Estimated by a model fitted to DFT

alpha-quartz SiO2 [P3221], Sc on Si's site next to Sn on Si's site by ML-predicted DFT-HSE06 (remark: shallow levels aren't counted) -> transition level above valence band (-1/-2) 7.18 eV
alpha-Al2O3, indium–beryllium defect pair (In_Al–Be_Al) by ML-predicted DFT-HSE06 (remark: shallow levels aren't counted) -> transition level above valence band (0/-1) 1.22 eV
zinc-blende ZnSe [F-43m], interstitial Zn next to interstitial Zn by ML-predicted DFT-HSE06 (remark: shallow levels aren't counted) -> transition level above valence band (+2/0) 1.98 eV
GaAs [F-43m], Ni migration by the vacancy mechanism, zinc-blende, on Ga's site, paired with a vacancy of Ga, charge -2 by surrogate DFT-HSE06 -> migration barrier 2.08 eV